formula; functional; remark; work of separation [J/m²]
bilayer NbAgSb2S6; ML-r2SCAN+rVV10; this method failed a lab check; 0.337
ThS2 in bilayer form; ML-r2SCAN+rVV10; this method failed a lab check; 0.353
HfZrS6 in bilayer form; ML-r2SCAN+rVV10; this method failed a lab check; 0.325
Re3Se4Cl in bilayer form; ML-r2SCAN+rVV10; this method failed a lab check; 0.339
Nb2O5 in bilayer form; ML-r2SCAN+rVV10; this method failed a lab check; 0.435
Th3WS8 in bilayer form; ML-r2SCAN+rVV10; this method failed a lab check; 0.333
Mn2NiSe4 in bilayer form; ML-r2SCAN+rVV10; this method failed a lab check; 0.471
Sb3Se4 in bilayer form; ML-r2SCAN+rVV10; this method failed a lab check; 0.335
CaPSe3 in bilayer form; ML-r2SCAN+rVV10; this method failed a lab check; 0.215
bilayer Mn2SbTe2; ML-r2SCAN+rVV10; this method failed a lab check; 0.441
NbOBr2 in bilayer form; ML-r2SCAN+rVV10; this method failed a lab check; 0.226
HfGeCl in bilayer form; ML-r2SCAN+rVV10; this method failed a lab check; 0.314
Cu3Te2S6Cl2 in bilayer form; ML-r2SCAN+rVV10; this method failed a lab check; 0.315
CdSnSe3 in bilayer form; ML-r2SCAN+rVV10; this method failed a lab check; 0.279
bilayer NiCl2O8; ML-r2SCAN+rVV10; this method failed a lab check; 0.186
Ca2CoO3Br in bilayer form; ML-r2SCAN+rVV10; this method failed a lab check; 0.312